ML estimates for known or invented materials (not first-principles results):

1. NbS2/ZrS3 monolayer: ML-r2SCAN+rVV10 with HSE06 band edges (remark: this method failed a lab check) electron barrier 1.5 eV
2. amorphous Si61Ca21B13Al5 oxide: ML-r2SCAN with HSE06's shift (remark: a learned potential made the glass; this method failed a lab check) predicted Tauc gap 6.9 eV